Approximate values: calculated results with some random noise added.

The approximate r2SCAN prediction for the partition energy in In₀.₅Al₀.₅As relative to In₀.₅Ga₀.₅As of Sn in place of Al, Ga or In at the interface of In0.5Al0.5As on In0.5Ga0.5As(001) (1.44×10¹⁴ per cm²) is 0.06 eV.
Approximate r2SCAN predicts the partition energy ΔE_part (Si₀.₅Ge₀.₅ − Si) for the Si₀.₅Ge₀.₅/Si(110) heterostructure with an interfacial Ge or Si atom replaced by Tl (sheet concentration of 1.19×10¹⁴ atoms/cm²) (remark: the alloy is an ordered stand-in) to be -0.22 eV.
For the In₀.₅Ga₀.₅As/InP(001) heterojunction with an interfacial Cu interstitial (sheet concentration of 1.43×10¹⁴ atoms/cm²), the approximate r2SCAN partition energy in In₀.₅Ga₀.₅As relative to InP is about -0.02 eV.
Q: What is the approximate HSE06 E(impurity in Ge) − E(impurity in Si) for an interfacial Pb_Ge or Pb_Si defect in the Ge/Si(001) heterostructure (sheet concentration of 1.69×10¹⁴ atoms/cm²)? A: -0.04 eV.
With exchange and correlation described by approximate HSE06, the partition energy in Al₀.₅Ga₀.₅As relative to GaAs for the Al₀.₅Ga₀.₅As/GaAs(001) heterojunction with an interfacial C_As defect (sheet concentration of 1.56×10¹⁴ atoms/cm²) is -0.05 eV.
Applied to iron substituted for aluminum or gallium at the interface between Al₀.₂₅Ga₀.₇₅N and the GaN(0001) substrate (sheet concentration of 2.85×10¹⁴ atoms/cm²), approximate r2SCAN gives the partition energy in Al₀.₂₅Ga₀.₇₅N relative to GaN as about -0.1 eV.
With exchange and correlation described by approximate r2SCAN, the partition energy in Al₀.₂₅Ga₀.₇₅N relative to GaN for the Al₀.₂₅Ga₀.₇₅N/GaN(0001) heterojunction with an interfacial H interstitial (sheet concentration of 2.85×10¹⁴ atoms/cm²) is about 0.10 eV.
For the In₀.₅Al₀.₅P/In₀.₅Ga₀.₅P(001) heterojunction with an interfacial Bi_P defect (sheet concentration of 1.55×10¹⁴ atoms/cm²), the partition energy in In₀.₅Al₀.₅P relative to In₀.₅Ga₀.₅P expected from approximate HSE06 is 0.2 eV.
This section concerns the Si₀.₅Ge₀.₅/Si(111) heterostructure with an interfacial Ge or Si atom replaced by B (sheet concentration of 1.95×10¹⁴ atoms/cm²) (remark: the alloy is an ordered stand-in), whose partition energy ΔE_part (Si₀.₅Ge₀.₅ − Si) in approximate HSE06 is -0.38 eV.
Our approximate HSE06 estimate of the partition energy in AlN relative to GaN for the AlN/GaN(0001) heterojunction with an interfacial Cl interstitial (sheet concentration of 2.85×10¹⁴ atoms/cm²) is 0.21 eV.
In the approximate r2SCAN description of the AlAs/GaAs(001) heterojunction with an interfacial Cu interstitial (sheet concentration of 1.56×10¹⁴ atoms/cm²), the partition energy in AlAs relative to GaAs is about -0.19 eV.
Checked the approximate HSE06 partition energy in In₀.₅Al₀.₅As relative to InP for Be in place of Al or In at the interface of In0.5Al0.5As on InP(001) (1.43×10¹⁴ per cm²) and got -0.06 eV.
For the energy to move the impurity from the Si₀.₇₅Ge₀.₂₅ interior to the silicon interior of Be in place of Ge or Si at the interface of Si on Si0.75Ge0.25(001) (1.66×10¹⁴ per cm²) (remark: the alloy is an ordered stand-in), approximate r2SCAN yields about 0.2 eV.
